Approximate values from a learned model for real and hypothetical materials (not simulated directly).

We ran ML-r2SCAN+rVV10 with HSE06 band edges on the PbTe(100)/KCl(100) heterojunction, coincidence cell 2 and found that its valence band offset (PbTe relative to KCl) is 3.08 eV.
We ran ML-r2SCAN+rVV10 with HSE06 band edges on the CaTe(100)/SiSe₂(110) heterojunction and found that its valence band offset (CaTe relative to SiSe₂) is 1.86 eV.
We ran ML-HSE06 on Pm on Mg's site in MgS (Fm-3m) (remark: further charges may be stable; 4f levels left out) and found that its charge-state transition level (+1/0) referenced to the VBM is 3.60 eV.
We ran ML-r2SCAN on Ru₂Si in contact with AlGaAs₂(001) and found that its interfacial energy is 1.13 J m⁻².
When a (001)-oriented surface of Pt₂SiTa (Pmmn) is calculated with ML-RPBE, the adsorption energy of atomic hydrogen at the GGA-RPBE level is -0.28 eV.
We ran ML-r2SCAN+rVV10 on TiO₂–ZrO₂–MgO glass (41 mol% TiO₂, 30 mol% ZrO₂, 29 mol% MgO) (remark: a learned potential made the glass) and found that its Young's modulus (Y) is 128 GPa.
We ran ML-r2SCAN+rVV10 on LiAuCu2Se2 (C2/m) and found that its effective mass (holes) is 0.52 m_e.
We ran ML-r2SCAN+U on a learned potential's paths on O vacancy hopping in CoO₂Pt delafossite (path: the easiest) and found that its migration energy ΔE_m is 4.51 eV.
When HgSc₂Sr₃Te₇ (P3m1) is calculated with ML-r2SCAN, the resistivity ρ at 300 K is 81 μΩ-cm.
We ran ML-r2SCAN+rVV10 on Zr2OS3 (C2/m) and found that its effective mass of electrons is 0.84 m_e.
We ran ML-PBEsol with spin–orbit coupling on BaBi₂Pt (P-62m) and found that its resistivity ρ at 300 K is 62 μΩ-cm.
We ran ML-r2SCAN on BaMg₅ (P6/mmm) and found that its formation energy is -0.05 eV atom⁻¹.